Machine-learning estimates, not calculations

According to surrogate r2SCAN, vacancy-mediated fluorine diffusion in ZnTe in F-43m (zinc-blende, on Te's site, paired with a vacancy of Te, charge -1) has a migration enthalpy of 1.98 eV.